| Crystal | Symmetry | Case | Functional | Result |
|---|---|---|---|---|
| Sr4BiAsO | I4mm | temperature: 300 | ML-r²SCAN | mean lattice thermal conductivity with one isotope of each element at 300 K by the Boltzmann equation in r2SCAN 1.58 W/(m K) |
| Zn2SnO4 | P321 | at 300 K | ML-r²SCAN | isotopically pure lattice thermal conductivity 6.9 W/(m K) |
| Li3Al2Ni3IrF18 | P2 | calculated at 300 K | ML-r2SCAN+U | isotopically pure lattice thermal conductivity 3.8 W/(m K) |
| ScGeTaS6 | P4_2nm | calculated at 300 K | ML-r²SCAN | isotopically pure lattice thermal conductivity 4.2 W/(m K) |
| KNa3Ca2Si2Se8 | P2 | temperature: 300 | ML-r²SCAN | mean lattice thermal conductivity with one isotope of each element at 300 K by the Boltzmann equation in r2SCAN 0.54 W/(m K) |
| NiSeS3 | Pnma | calculated at 300 K | ML-r2SCAN+rVV10 | isotopically pure lattice thermal conductivity 6.5 W/(m K) |
| Sr2MnReO6 | P3 | calculated at 300 K | ML-r2SCAN+U | isotopically pure lattice thermal conductivity 2.14 W/(m K) |
| FeHg2As4S2 | Pnnm | calculated at 300 K | ML-r²SCAN | isotopically pure lattice thermal conductivity 1.35 W/(m K) |
| TiO2F | Cc | calculated at 300 K | ML-r²SCAN | isotopically pure lattice thermal conductivity 4.9 W/(m K) |
| MgPt2Se3 | P-3m1 | - | ML-r²SCAN | mean lattice thermal conductivity with one isotope of each element at 300 K by the Boltzmann equation in r2SCAN 4.7 W/(m K) |
| TaON | I4_1md | calculated at 300 K | ML-r²SCAN | isotopically pure lattice thermal conductivity 12.1 W/(m K) |
| ZnSO4·4H2O | P2_1/c | calculated at 300 K | ML-r2SCAN+rVV10 | isotopically pure lattice thermal conductivity 1.94 W/(m K) |